- tetragonal BaAuB3 (I4mm): ML-r2SCAN meta-GGA least unscreened plasma energy over polarisations 2.4 eV
- orthorhombic Sc2Cd3 (Fdd2): ML-r2SCAN meta-GGA least unscreened plasma energy over polarisations 2.5 eV